Machine-learning estimates, not calculations

baddeleyite-type HfO2, one Y atom in place of a host Hf atom paired with the Na interstitial at nearest-neighbour distance | surrogate HSE06 | binding energy (positive if they attract) (Y_Hf(0) + Na_i(+1) → Y_Hf–Na_i(+1)): 0.14 eV
h-BN (P63/mmc), Cl_i-N_i complex | ML-estimated HSE06 | defect-pair binding energy for Cl_i(0) + N_i(-1) → Cl_i–N_i(-1): 3.29 eV
bixbyite In2O3 (Ia-3), Be on In's site next to Mg on In's site | ML-predicted HSE06 (remark: shallow levels aren't counted) | transition level above valence band (0/-1): 1.49 eV
α-Al2O3, O interstitial beside a Cu_i interstitial | surrogate HSE06 | fixed-charge binding energy for Cu_i(+1) + O_i(-1) → Cu_i–O_i(0): 1.54 eV
MoS2 (P63/mmc), F atom at an interstitial site with charge +1, bulk 2H | ML-r2SCAN | kinetic barrier to long-range diffusion: 1.12 eV
wurtzite ZnO, substitutional Na on the Zn sublattice next to Ti substituting for Zn | surrogate HSE06 | binding energy when E_F lies at the conduction band's bottom: 0.87 eV
4H-SiC, Cl on C's site next to Hf on Si's site | ML-predicted HSE06 | binding energy with the Fermi level at mid-gap: 0.64 eV
wurtzite AlN, Sn at an Al site paired with a Cl interstitial | surrogate HSE06 | binding energy of the neutral pair: 2.35 eV
SnO2, C_O bound to a nearest-neighbour O vacancy carrying total charge -2, rutile | ML-predicted HSE06 | migration barrier: 3.07 eV
WSe2, Ni(i) with charge +2, bulk 2H | ML-predicted HSE06 | migration barrier: 1.04 eV
α-quartz SiO2, Nb-on-Si substitution adjacent to Ge occupying one Si site | ML-predicted HSE06 (remark: shallow levels aren't counted) | ε(0/-1) above the valence band maximum: 5.7 eV
Ge (Fd-3m), Sn substituting Ge and migrating via a Ge vacancy carrying total charge +1, diamond-cubic | ML-predicted HSE06 | energy barrier for diffusion (excluding formation): 1.22 eV
ZrO2 (P21/c), +3 state of W in interstitial configuration, monoclinic | ML-estimated r2SCAN | migration barrier: 2.65 eV
diamond cubic Si (Fd-3m), complex of Fe at an interstitial site and interstitial Si at nearest-neighbour separation | ML-estimated HSE06 (remark: shallow levels aren't counted) | +2/+1 level below the conduction band minimum: 0.99 eV
wurtzite GaN (P63mc), Ni on the Ga site beside C substituting for N | ML-estimated HSE06 | association energy for C_N(0) + Ni_Ga(0) → C_N–Ni_Ga(0): 1.12 eV
ZnSe (F-43m), Ni migration by the interstitial mechanism, zinc-blende, charge +2 | ML-estimated HSE06 | kinetic barrier to long-range diffusion: 0.56 eV
tetragonal SrTiO3 (I4/mcm), Zr substituting for Sr directly beside the Ca-on-Sr substitution | estimated HSE06 | neutral binding energy: -0.12 eV
tetragonal SnO, 1NN complex of the As_O substitutional defect with N at a site normally held by O | surrogate HSE06 | binding energy (positive if they attract) (As_O(-1) + N_O(-1) + h⁺ → As_O–N_O(-1)): 0.24 eV
zinc-blende GaAs, nearest-neighbor pair of Y substituting for Ga and Ga substituting for As | ML-predicted HSE06 | neutral complex dissociation energy: 0.33 eV
InGaZnO4 (P2/m), B interstitial carrying total charge -1, ordered crystalline | surrogate r2SCAN | migration barrier: 1.48 eV
bixbyite Sc2O3, interstitial Pd atom in the 0 charge state | ML-predicted HSE06 | migration enthalpy: 0.73 eV
rutile GeO2 (P42/mnm), nearest-neighbor pair of Ta in place of one Ge atom and substitutional F on the O sublattice | surrogate HSE06 | reaction energy gain for F_O(+1) + Ta_Ge(+1) → F_O–Ta_Ge(+2): -0.44 eV
monoclinic Ga2O3, As_O substitutional defect in the first coordination shell of a single O interstitial | ML-HSE06 (remark: shallow levels aren't counted) | ε(+3/+1) − E_V: 2.02 eV
CdTe (F-43m), He(i), q = 0, zinc-blende | ML-estimated r2SCAN | diffusion barrier: 0.55 eV
beta-Si3N4 (P63/m), K_Si-H_i pair | ML-predicted HSE06 | binding energy, neutral complex from neutral partners: 4.9 eV
C (Fd-3m), interstitial Ti atom in charge state +2, diamond-cubic | ML-r2SCAN | diffusion barrier: 2.34 eV
In0.5Ga0.5As, with In and Ga in alternate (001) planes (the real alloy is mostly random), K on the In sublattice directly beside a single Ta atom replacing Ga | surrogate HSE06 | binding energy (positive if they attract) (K_In(-2) + Ta_Ga(+2) → K_In–Ta_Ga(0)): 1 eV
cubic BAs, Li_B-Na_i complex | ML-estimated HSE06 (remark: shallow levels aren't counted) | thermodynamic 0/-1 level above the valence band: 0.38 eV
ceria (CeO2) (Fm-3m), Sr_Ce-Co_i pair | ML-HSE06 | equilibrium binding energy at mid-gap: 1.03 eV
fluorite CaF2, Hf on Ca's site next to Y on Ca's site | estimated HSE06 (remark: shallow levels aren't counted) | transition level above valence band (+1/0): 8.58 eV